Estimated by a model fitted to DFT

| Formula | Theory | Remark | Ideal work of separation [J m⁻²] |
|---|---|---|---|
| PdCu3 (100) (Pm-3m)/Cu2CdGeSe4 (001) (I-42m) stack | ML-estimated r2SCAN+rVV10 | this method failed a lab check: work of separation | 1.67 |
| Nb3Au (111) (Pm-3n)/Co (100) (Fm-3m) stack | ML-estimated r2SCAN+rVV10 | - | 4.08 |
| I4/mcm Zr2Ni(101) on Cmcm AgCuS(100) | ML-estimated r2SCAN+rVV10 | this method failed a lab check: work of separation | 2.99 |
| Pd13Te3 (111) (Fd-3m)/TaN (10-10) (P-6m2) stack | ML-estimated r2SCAN+rVV10 | - | 1.76 |
| Pm-3m KNiF3(100) on Fm-3m Li2O(111) | ML-estimated r2SCAN+rVV10 | - | 1 |
| ZrSi2 (001) (Cmcm)/Ti3O (10-11) (P-31c) stack | ML-estimated r2SCAN+rVV10 | - | 3.28 |
| TaSi2 (10-10) (P6422)/Dy (0001) (P63/mmc) stack | ML-estimated r2SCAN+rVV10 | - | 3.42 |
| Re (10-10) (P63/mmc)/TaB (111) (Cmcm) stack | ML-estimated r2SCAN+rVV10 | - | 5.42 |